Output of a DFT surrogate for materials that may not exist.

In2PS in R-3m, No. 166 was studied in ML-r2SCAN, where its room-temperature resistivity equals 22.5 uOhm cm.
Within ML-HSE06, In4Sb3Se in I4/mmm is found to have an estimated band gap of 0.00 eV.
Within an ML model of the study of adsorption in HSE06+D4 (starting from r²SCAN's structures), the (011) surface of C2H6N2O2 in P21/c is found to have an energy change on fluorine adsorption using the HSE06 hybrid functional with Grimme's D4 dispersion of 1.36 eV.
Within ML-r²SCAN+rVV10, N8H7ClO3 in C2, No. 5 is found to have an electron effective mass m* of 7.9 m_0.